# Learned estimates of DFT results for materials that may not exist (not simulated directly)

CuAl2Rh (P4/mmm) was studied in ML-r²SCAN, where its absorption of a small sphere in water (400 to 700 nm) equals 22.1 μm²/μm³.
Within ML-r²SCAN, monoclinic La₂CuSn intermetallic (P2₁/m, no. 11) is found to have an absorption of a small sphere in water (400 to 700 nm) of 19.3 μm²/μm³.